Estimates, from a fitted model

For each compound: ML-estimated mean atomic volume [Å³]; ML-estimated Young's modulus [GPa]
TiBa(PSe3)2 | 26.0 35
Ba2B | 40.6 16
Cs2MoBr6 | 34.0 16
SiC10Br2S2O10 | 18.02 14
In2As2H16C4Se7N2 | 15.25 17
Ge0.96In0.04 | 23.0 90
HoIrSi2 | 17.10 170
SmGeO4 | 13.34 160
FeAgAs2O7 | 12.68 100
CeNi3S4 | 16.66 120
ReN2O2F4 | 15.00 20
BH6BrO4 | 10.05 34
BaSb2H2F14 | 14.15 28
K2NaAlCl6 | 25.3 29
K2Si8Hg3N8O8 | 13.43 130
Li3FeS3 (P2_1/c) | 17.48 49
La4As2Se3 (C2/c) | 28.3 80
Tm4Ge2Te3O7 | 17.14 100
MoNF3 (P-1) | 14.58 26
CsBaBP2O8 | 15.24 69
RbNa2Bi6ClO10 | 18.73 47
PrSbAu2 | 22.8 69
CdH6C6BrNS3 | 14.41 15
As12P4PdBrO12 | 19.90 37